Values estimated by a neural network for known or invented materials (not first-principles results):

According to ML-r²SCAN, tetragonal intermetallic CaMg₂In₂ in #139 has a permittivity at 633 nm (ε1) of -10.6.